Approximate values from a learned model for materials that may not exist (not first-principles results)

amorphous 60.1SiO2-23.1B2O3-16.8Al2O3 (mol%) was studied in ML-r2SCAN with HSE06's shift (remark: a learned potential made the glass; this method failed a lab check), where its estimated band gap energy by the Tauc method equals 7.2 eV.

a (001)-oriented TaSi2Ni5RuSe2 surface (space group C2, No. 5) was studied in ML-r2SCAN, where its E_surf equals 0.1 J m-2.

AgHg2GaS4 (space group Pmn21, No. 31) was studied in ML-r2SCAN+rVV10, where its enthalpy of formation equals -0.4 eV/atom.

the TaV2/Si(111) interface, with segregated P was studied in ML-r2SCAN with HSE06 band edges (remark: this method failed a lab check), where its n-type barrier height equals 0.4 eV.

Within ML-r2SCAN+rVV10, CsCOF3 (space group P21/c) is found to have a rigidity modulus of 7 GPa.

Within ML-r2SCAN+rVV10 with HSE06 band edges, the PbF2(110)/Cu(001) interface is found to have an n-type barrier height of 2.3 eV.

SrLaAlGeO6 (space group P4/nmm, No. 129) was studied in ML-r2SCAN, where its total (electronic + ionic) dielectric constant equals 21.

Within ML-r2SCAN+rVV10, a (010)-oriented Ba2SrMg3Te6 surface (space group Pnma, No. 62) is found to have an E_surf of 0.5 J m-2.

A Sn vacancy defect in BaSnS3 (space group Pnma, No. 62) (in the growth that favours it most) was studied in ML-r2SCAN+rVV10 with HSE06 band edges (remark: further charges may be stable), where its formation energy (E_F = E_g/2) equals 1.7 eV.

a-Sn0.69Ti0.31O0.762N0.825 was studied in ML-r2SCAN+rVV10 (remark: a learned potential made the glass), where its mass density (ρ) equals 5.8 g/cm3.

Li7Pr14Mg10Al9Ni2 (space group P4/mmm, No. 123) was studied in ML-r2SCAN+rVV10, where its bulk modulus B_0 equals 45 GPa.

Within ML-r2SCAN, CsNbWO6 (space group Imma, No. 74) is found to have an effective mass of holes of 2.6 m_0.

Within ML-r2SCAN and r2SCAN+rVV10, Rb4AuBrCl2 (space group I4/mmm, No. 139) is found to have a total (electronic + ionic) dielectric constant of 5.7.

Within ML-r2SCAN+rVV10, Ir(001) on MoC(10−10) (tungsten carbide structure) (remark: this method failed a lab check) is found to have a W_sep of 5.7 J m-2.

A C vacancy defect in C11H10N2 (space group P-1, No. 2) was studied in ML-HSE06 (remark: further charges may be stable), where its trap level E_t − E_v (0/1+) equals 0.0 eV.

Hf2Si2TeAs (space group P4mm) was studied in ML-r2SCAN+rVV10, where its bulk modulus B_0 equals 99 GPa.